These calculated values have been blurred a little, so none is exact

Task: estimate the approximate HSE06 result for a nearest-neighbor pair of Ta in place of one Hf atom and a La_Hf substitution in HfO2 (space group Pca21) (remark: some electrons of La_Hf–Ta_Hf(-4) may be the host's own; La_Hf–Ta_Hf(-4) may not be converged; some electrons of La_Hf–Ta_Hf(-5) may be the host's own; La_Hf–Ta_Hf(-5) may not be converged).
Answer: transition level above valence band (-4/-5) 6.4 eV

Q: What does approximate HSE06 give for Be on Ga's site next to Fe on Ga's site in wurtzite GaN (space group P63mc)?
A: The fixed-charge binding energy (q = -2) is -0.57 eV.

Task: estimate the approximate HSE06 result for a nearest-neighbor pair of the Si vacancy and substitutional F on the O sublattice in zircon, ZrSiO4 (remark: F_O–v_Si can rearrange into a lower defect; the host may rearrange around F_O(-1); v_Si can rearrange into a lower defect).
Answer: binding energy (positive if they attract) (Fermi level at the host's own trapped electron's level) 1.52 eV

Q: What does approximate HSE06 give for the Al_Ti-V_O complex in antiferrodistortive SrTiO3 (remark: sensitive to the host's soft mode; the perfect host can distort, which the reference lacks)?
A: The +2/+1 level below the conduction band minimum is 2.76 eV.

Task: estimate the approximate HSE06 result for a complex of P at a site normally held by In and substitutional Si on the In site at nearest-neighbour separation in zinc-blende InP (space group F-43m).
Answer: +2/+1 ionization level above the VBM 0.42 eV

Task: estimate the approximate r2SCAN result for the interstitial Ta atom [+5] in wurtzite ZnO (remark: In r2SCAN a form with the displaced host atom further from the guest, or the host further rearranged, lies up to 0.8 eV below the lowest compact form).
Answer: migration barrier (within the (0 0 1) plane) 1.48 eV

Task: estimate the approximate HSE06 result for one B atom in place of a host Si atom next to B at a site normally held by Si in 3C-SiC.
Answer: transition level above valence band (-1/-2) 1.87 eV

Task: estimate the approximate HSE06 result for Cl(O) diffusing via V(O), q = +3 in La2O3 (hexagonal) (remark: The guest and the vacancy have formal charges of one sign, so they may repel, and be kept together only by the definition; In r2SCAN a form with the empty site further from the guest, or the host further rearranged, lies up to 0.2 eV below the lowest compact form).
Answer: migration enthalpy (within the (0 0 1) plane) 0.89 eV

Task: estimate the approximate HSE06 result for a complex of C in place of one Si atom and Mg substituting for Si in β-Si3N4 (remark: the host may rearrange around C_Si–Mg_Si(+1)).
Answer: binding energy evaluated at the valence band's top 2.72 eV

Task: estimate the approximate r2SCAN result for migration of interstitial O in ZnS (space group F-43m) (zinc-blende, charge -2).
Answer: migration barrier (in all three dimensions) 1.54 eV

Task: estimate the approximate HSE06 result for the first-neighbour pair formed by the Sr-on-Hf substitution and the Sr-on-Hf substitution in Hf0.5Zr0.5O2 in hafnia's polar orthorhombic form, with Hf and Zr in alternate (001) planes (remark: the host may rearrange around Sr_Hf–Sr_Hf(0)).
Answer: transition level above valence band (0/-2) 1.53 eV

Task: estimate the approximate HSE06 result for a F atom occupying a S site beside F in place of one S atom in bulk 2H-MoS2.
Answer: transition level for 0/-1 relative to the VBM 1.05 eV